Sc6PdCu2 (space group Immm, #71)
functional: ML-r2SCAN, from the Fermi surface
mean plasma frequency: 1.61 eV

BiSc4Te3 (space group P6_3/mmc, #194)
functional: ML-r2SCAN+rVV10
Drude plasma energy ħΩ_p: 2.96 eV

PuTa6C3S6 (space group C2/m, #12)
functional: ML-DFT-r2SCAN
Drude plasma energy ħΩ_p: 2.39 eV

TiSnSi (space group P2_1/m, #11)
functional: ML-r2SCAN, from the Fermi surface
mean plasma frequency: 3.42 eV

Sc6Ir5Rh (space group Immm)
functional: ML-DFT-r2SCAN
Drude plasma energy ħΩ_p: 3.82 eV

Ti6Zn9Cu3Ru4W (space group Pmmn, #59)
functional: ML-DFT-r2SCAN
Drude plasma energy ħΩ_p: 2.49 eV

Ta3Mn8Zn (space group P3m1, #156)
functional: ML-DFT-r2SCAN
Drude plasma energy ħΩ_p: 1.38 eV

La20Zn3Cu (space group C2/m, #12)
functional: ML-DFT-r2SCAN
Drude plasma energy ħΩ_p: 2.04 eV

ZrTiNb4Sn2Ge2 (space group Cmcm)
functional: ML-r2SCAN, from the Fermi surface
mean plasma frequency: 2.65 eV

TiTa3N6 (space group C2/m, #12)
functional: ML-DFT-r2SCAN
Drude plasma energy ħΩ_p: 3.25 eV

LaMg9Pd2 (space group I41/amd)
functional: ML-DFT-r2SCAN
Drude plasma energy ħΩ_p: 2.88 eV

Zr3Ti4As4 (space group Immm, #71)
functional: ML-DFT-r2SCAN
Drude plasma energy ħΩ_p: 2.71 eV

BaSbPb (space group P4/mmm, #123)
functional: ML-DFT-r2SCAN
Drude plasma energy ħΩ_p: 4.23 eV

Mn10Zn8Cr15Ga12W5 (space group Cm, #8)
functional: ML-DFT-r2SCAN
Drude plasma energy ħΩ_p: 1.74 eV

Mn16Nb12V3CoMo4 (space group P2_1, #4)
functional: ML-DFT-r2SCAN
Drude plasma energy ħΩ_p: 1.89 eV

RuAlSi (space group P-1, #2)
functional: ML-DFT-r2SCAN
Drude plasma energy ħΩ_p: 1.75 eV

Zn2Co5Si2Mo2 (space group Fmm2, #42)
functional: ML-DFT-r2SCAN
Drude plasma energy ħΩ_p: 2.61 eV

InGa4Al (space group C2/m, #12)
functional: ML-DFT-r2SCAN
Drude plasma energy ħΩ_p: 7.86 eV

V2WO7 (space group P63/mmc)
functional: ML-r2SCAN+U
Drude plasma energy ħΩ_p: 1.20 eV

ordered Ag2Ga2.5Al0.5 (space group R3m, #160)
functional: ML-DFT-r2SCAN
Drude plasma energy ħΩ_p: 7.20 eV

V3Mn3Si2 (space group R32, #155)
functional: ML-DFT-r2SCAN
Drude plasma energy ħΩ_p: 2.95 eV

PaCuSi (space group P6_3/mmc, #194)
functional: ML-DFT-r2SCAN
Drude plasma energy ħΩ_p: 2.09 eV

V5W4Zn (space group P4/mmm, #123)
functional: ML-DFT-r2SCAN
Drude plasma energy ħΩ_p: 4.40 eV

ZnIn8Ga2 (space group C2/m, #12)
functional: ML-DFT-r2SCAN
Drude plasma energy ħΩ_p: 7.00 eV